Learned estimates of DFT results for real and hypothetical materials (not calculations).

Ba2NF (01-12) covered by CdTe (110), lattice match 3 | ML-r2SCAN+rVV10 (remark: this method failed a lab check) | W_sep 0.61 J/m^2